According to ML-r²SCAN+rVV10, Si17.3W12.6Zr3.3O42.1N24.7 glass (remark: a learned potential made the glass) has a density of 5.11 g/cm³. At the ML-r²SCAN+rVV10 level, amorphous Al58Y24Hf18 oxide (remark: a learned potential made the glass) shows a density of 5.07 g/cm³. According to ML-r²SCAN+rVV10, Si29.2Y9.2O40N21.5 glass (remark: a learned potential made the glass) has a density of 3.36 g/cm³. According to ML-r²SCAN+rVV10, lanthanum-germanium-tellurium-selenium glass (14 at.% La, 29 at.% Ge, 45 at.% Te and 12 at.% Se) (remark: a learned potential made the glass) has a density of 5.48 g/cm³.